Q: What does ML-r2SCAN with HSE06 band edges give for Tb substituting for Mg in Mg1 S1 [R3m] (remark: further charges may be stable; 4f levels left out)?
A: The transition level above valence band (+1/0) is 4.05 eV.

Task: estimate the ML-DD-RSH-CAM result for Cr on Si's site in MgSnSiO5 [C2/c] (remark: further charges may be stable).
Answer: transition level above valence band (+1/0) 2.18 eV

Task: estimate the ML-DD-RSH-CAM result for a native Cd interstitial in Cd3 F10 Hf1 [Cmcm] (remark: further charges may be stable).
Answer: transition level above valence band (+1/0) 7.87 eV

Q: What does ML-HSE06 give for Zn on Ba's site in BaZnTi2N4 [P6122] (remark: further charges may be stable)?
A: The transition level above valence band (+1/0) is 0.34 eV.

Task: estimate the ML-r2SCAN with HSE06 band edges result for a native Au interstitial in Au1 K3 O2 [P42/mnm] (remark: further charges may be stable).
Answer: transition level above valence band (+1/0) 1.50 eV

Task: estimate the ML-HSE06 result for interstitial H in Mg3 O8 V2 [R-3m] (remark: further charges may be stable).
Answer: transition level above valence band (+1/0) 2.85 eV

Q: What does ML-r2SCAN with HSE06 band edges give for interstitial H in Sr2In2O5 [C2/m] (remark: further charges may be stable)?
A: The transition level above valence band (+1/0) is 3.00 eV.

Task: estimate the ML-r2SCAN with HSE06 band edges result for S substituting for O in Ba2 O16 Zr7 [R-3] (remark: further charges may be stable).
Answer: transition level above valence band (+1/0) 1.59 eV

Task: estimate the ML-HSE06 result for Se on Mn's site in Mn2SiSe4 [Pnma] (remark: further charges may be stable).
Answer: transition level above valence band (+1/0) 0.28 eV

Q: What does ML-r2SCAN with HSE06 band edges give for a native Ga interstitial in Ga1 O3 Tl1 [Cm] (remark: further charges may be stable)?
A: The transition level above valence band (+1/0) is 1.70 eV.

Q: What does ML-DD-RSH-CAM give for Ge substituting for Zn in S1 Zn1 [P63mc] (remark: further charges may be stable)?
A: The transition level above valence band (+1/0) is 2.24 eV.

Task: estimate the ML-r2SCAN with HSE06 band edges result for an O monovacancy in Al4 Ga2 O9 [Pbam] (remark: further charges may be stable).
Answer: transition level above valence band (+1/0) 3.35 eV

Q: What does ML-DD-RSH-CAM give for F substituting for Te in Sc2 Te3 [P-31c] (remark: further charges may be stable)?
A: The transition level above valence band (+1/0) is 0.74 eV.

Task: estimate the ML-HSE06 result for Cl substituting for O in O4 Sr1 W1 [P4/nbm] (remark: further charges may be stable).
Answer: transition level above valence band (+1/0) 3.63 eV

Q: What does ML-DD-RSH-CAM give for Ni on Mg's site in Ba2Mg3F10 [C2/m] (remark: further charges may be stable)?
A: The transition level above valence band (+1/0) is 3.84 eV.

Task: estimate the ML-HSE06 result for Rh substituting for O in O3 Sr1 [Aea2] (remark: further charges may be stable).
Answer: transition level above valence band (+1/0) 1.14 eV

Q: What does ML-r2SCAN with HSE06 band edges give for a native S interstitial in Pt1 S1 [P42/m] (remark: further charges may be stable)?
A: The transition level above valence band (+1/0) is 0.86 eV.

Task: estimate the ML-HSE06 result for Zr substituting for Y in moskvinite-(Y) (KNa2YSi6O15) (remark: further charges may be stable).
Answer: transition level above valence band (+1/0) 5.64 eV

Task: estimate the ML-r2SCAN with HSE06 band edges result for O vacancy in LaP3O9 [C2221] (remark: further charges may be stable).
Answer: transition level above valence band (+1/0) 2.29 eV

Task: estimate the ML-HSE06 result for interstitial H in CuGeAsS [R3m] (remark: further charges may be stable).
Answer: transition level above valence band (+1/0) 0.35 eV

Q: What does ML-r2SCAN with HSE06 band edges give for Fe substituting for Mg in Mg1 Mo2 O7 [P21] (remark: further charges may be stable)?
A: The transition level above valence band (+1/0) is 3.09 eV.

Task: estimate the ML-r2SCAN+rVV10 with HSE06 band edges result for antisite Sr on the Np sublattice in K2 Np1 Sr1 Te4 [P-1] (remark: further charges may be stable).
Answer: transition level above valence band (+1/0) 0.29 eV

Q: What does ML-DD-RSH-CAM give for Ga on Cu's site in Tb3CuSiSe7 [P63] (remark: further charges may be stable; 4f levels left out)?
A: The transition level above valence band (+1/0) is 1.89 eV.

Q: What does ML-r2SCAN with HSE06 band edges give for Cl substituting for O in C2 Cs1 O6 Sm1 [C2/c] (remark: further charges may be stable; 4f levels left out)?
A: The transition level above valence band (+1/0) is 3.41 eV.

Task: estimate the ML-DD-RSH-CAM result for interstitial H in La2 S1 Te2 [R-3m] (remark: further charges may be stable).
Answer: transition level above valence band (+1/0) 1.21 eV

Task: estimate the ML-r2SCAN+rVV10 with HSE06 band edges result for V on Te's site in BaLaAgTeSe2 [Cmcm] (remark: further charges may be stable).
Answer: transition level above valence band (+1/0) 0.54 eV

Task: estimate the ML-HSE06 result for interstitial H in LaSe2 [P21/c] (remark: further charges may be stable).
Answer: transition level above valence band (+1/0) 0.65 eV

Task: estimate the ML-HSE06 result for a native Hg interstitial in Hg3 S4 Zn1 [I-42m] (remark: further charges may be stable).
Answer: transition level above valence band (+1/0) 1.04 eV

Task: estimate the ML-r2SCAN+rVV10 with HSE06 band edges result for Se substituting for N in C28H16Cu2FeN12 [P-1] (remark: further charges may be stable).
Answer: transition level above valence band (+1/0) 1.17 eV

Task: estimate the ML-r2SCAN with HSE06 band edges result for S substituting for P in Al1 P1 [F-43m] (remark: further charges may be stable).
Answer: transition level above valence band (+1/0) 2.28 eV

Task: estimate the ML-DD-RSH-CAM result for Mn substituting for Al in Al1 As2 In1 [R3m] (remark: further charges may be stable).
Answer: transition level above valence band (+1/0) 0.01 eV

Q: What does ML-DD-RSH-CAM give for antisite P on the Fe sublattice in Fe15 P64 Ti1 [C2] (remark: further charges may be stable)?
A: The transition level above valence band (+1/0) is 1.00 eV.